Estimated by a model fitted to DFT

estimated r2SCAN+rVV10 gives iridium(110) on a La2TiO5(100) substrate (remark: this method failed a lab check: work of separation) a work of separation of 2.2 J/m2.